Formula & Space group & Case & Method & Ionization energy [eV] \\
\hline
La$_{3}$ThO$_{6}$I & Cmcm & (100) face, from the bulk band edges & ML-DFT (r2SCAN) & 5.71 \\